Surrogate-model predictions

According to ML-estimated HSE, the O-Re pair (O$_{\mathrm{i}}$–Re$_{\mathrm{C}}$) in 4H-SiC has a pairing energy (Re$_{\mathrm{C}}^{+3}$ + O$_{\mathrm{i}}^{0}$ ⇌ (Re$_{\mathrm{C}}$-O$_{\mathrm{i}}$)$^{+3}$, positive = bound) of 0.94 eV.

According to ML-HSE, the As-Sn pair (As$_{\mathrm{i}}$–Sn$_{\mathrm{Ga}}$) in zinc-blende GaAs (space group F$\bar{4}$3m) has a pairing energy (Sn$_{\mathrm{Ga}}^{+1}$ + As$_{\mathrm{i}}^{-1}$ ⇌ (Sn$_{\mathrm{Ga}}$-As$_{\mathrm{i}}$)$^{0}$, positive = bound) of 0.51 eV.

According to ML-predicted HSE, the F-As pair (F$_{\mathrm{i}}$–As$_{\mathrm{O}}$) in beta-Ga$_2$O$_3$ (remark: shallow levels aren't counted) has a (+4/+2) thermodynamic transition level above the valence band edge of 1.37 eV.

According to surrogate HSE, the vacancy-Ta pair (V$_{\mathrm{Ca}}$–Ta$_{\mathrm{Ca}}$) in CaF$_2$ (space group Fm$\bar{3}$m) (remark: shallow levels aren't counted) has a (+1/0) thermodynamic transition level above the valence band edge of 5.04 eV.